Estimates, from a fitted model

Columns: ML-estimated thermal conductivity [W m⁻¹ K⁻¹]; ML-estimated melting point [kelvin]; ML-estimated bulk modulus B [gigapascals]; ML-estimated volume per atom [Å³ per atom]; ML-estimated shear modulus μ [GPa]
HfGeS₃, 1.94 1282 32.7 22.1 21.7
Ba2Sr4LiZnSb5, 0.83 1415 35.0 34.1 21.5
Hf₀.₆₃Ce₀.₃₇O₂, 5.0 2386 174 12.65 85
Rh₂Al₇Ca₃, 22.0 1382 81 19.24 50.0
Zr₀.₈₂Ba₀.₁₈O₂, 2.58 2441 157 12.99 79
Mg2Ge0.02Si0.98, 6.2 1354 55 21.4 48.0
Mg2AgInS4, 1.84 1396 57 23.4 17.7
K6ZrBeF12, 1.26 1003 32.7 16.27 15.9